ML-r²SCAN+rVV10 predicts that the (31-1) surface of MnWO4 (space group C2/m) has a surface energy of 0.6 J/m².
ML-r²SCAN+rVV10, without spin-orbit coupling, over all directions gives monoclinic SnNa2S3 (space group No. 12) an electron effective mass of 0.8 electron masses.